Approximate values: calculated results with some random noise added.

In the case of an In0.625Al0.0625Ga0.3125P/AlAsP (P content 43.75%) heterostructure on GaAs(001), the conduction-band offset (AlAs0.5625P0.4375 minus In0.625Al0.0625Ga0.3125P) from approximate HSE06 with spin–orbit coupling is about -0.06 eV.
Approximate r²SCAN predicts the E_mig for 3D diffusion for Be migration by the interstitial mechanism in BAs (F-43m, zinc-blende, charge +2) to be about 1.3 eV.
Estimated conduction-band offset (SnSe minus AlInP2) for SnSe(100) (Pnma) on a tetragonal AlInP2(100) [zincblende (110)] substrate (approximate r2SCAN+rVV10 with HSE06 band edges): about -0.38 eV.
The approximate r²SCAN functional places the partitioning energy (bulk Si0.75Ge0.25 minus bulk Si) for an interfacial B_Ge or B_Si defect in the Si0.75Ge0.25/Si(001) heterostructure (1.69 × 10¹⁴ atoms per square centimeter) (remark: the alloy is an ordered stand-in) at -0.2 eV.
Property: complex binding energy for O_As^{-} + Te_As^{+} ⇌ (O_As-Te_As)^{0} (isolated defects minus complex); system: the oxygen-tellurium pair (O_As–Te_As) in cubic gallium arsenide (remark: the host may rearrange around O_As–Te_As(0); the host may rearrange around O_As(-1)); approximate r²SCAN value: about 0.92 eV.
Using approximate HSE06 with spin–orbit coupling, we find that the valence-band offset (InAs0.875Sb0.125 minus Al0.4375Ga0.5625Sb) for InAs0.875Sb0.125/Al0.4375Ga0.5625Sb on GaAs0.3125Sb0.6875(001) is -0.23 eV.
Q: What is the approximate dielectric-dependent hybrid with spin–orbit coupling valence-band offset (LaAl0.25Y0.75O3 minus La0.5Bi0.5InO3) for a LaAl0.25Y0.75O3/La0.5Bi0.5InO3 heterostructure on La0.5Bi0.5InO3(001)? A: -0.7 eV.
For Zn migration by the vacancy mechanism in Ru (P63/mmc, hcp, on Ru's site, paired with a vacancy of Ru), the approximate r²SCAN energy required to form a vacancy is 2.6 eV.
Question: For the carbon-chlorine pair (C_Si–Cl_C) in 4H-silicon carbide (remark: C_Si–Cl_C(-1) can rearrange into a lower defect; C_Si–Cl_C can rearrange into a lower defect), what is the E_CBM - E(-/0) in approximate HSE06? Answer: about 0.2 eV.
At the approximate r2SCAN with HSE06 band edges level, the Schottky barrier to the conduction band for the HfAl3–CdTe(001) interface (remark: this method failed its lab check) is 0.06 eV.
Approximate HSE06 predicts the complex binding energy for Al_Hf^{+} + La_Hf^{0} ⇌ (Al_Hf-La_Hf)^{+} (isolated defects minus complex) for Al on Hf's site next to La on Hf's site in monoclinic HfO2 (P21/c) (remark: the host may rearrange around Al_Hf–La_Hf(+1); a lower state of Al_Hf–La_Hf(+1) may be missing; the host may rearrange around Al_Hf(+1)) to be 2.0 eV.
Within approximate r²SCAN, the intergranular segregation free energy for Ru alloyed with Os (T = 400 K) comes to 0.0 eV.
If you need the migration barrier in the (0 0 1) plane for interstitial gold diffusion in 4H-silicon carbide (P63mc, singly positive), approximate HSE06 gives about 0.98 eV.
The approximate HSE06 complex binding energy for neutral pair from neutral constituents (isolated defects minus complex) for the aluminum-germanium pair (Al_Si–Ge_Si) in 4H-silicon carbide (P63mc) is 0.28 eV.
Estimated bulk-to-interface segregation energy ΔE_seg (Si0.75Ge0.25 bulk reference) for an interfacial Al_Ge or Al_Si defect in the Si0.75Ge0.25/Si(001) heterostructure (1.69 × 10¹⁴ atoms per square centimeter) (remark: the alloy is an ordered stand-in) (approximate r²SCAN): about 0.04 eV.
For the complex binding energy for In_Sn^{-} + N_O^{0} ⇌ (In_Sn-N_O)^{-} (isolated defects minus complex) for the indium-nitrogen pair (In_Sn–N_O) in cassiterite (tin dioxide), the approximate HSE06 value is -0.65 eV.
This section concerns interstitial arsenic diffusion in rutile germanium dioxide (P42/mnm, net charge +5), whose upper bound to the energy barrier for 2D migration in the (0 0 1) plane in approximate r²SCAN is 2.21 eV.
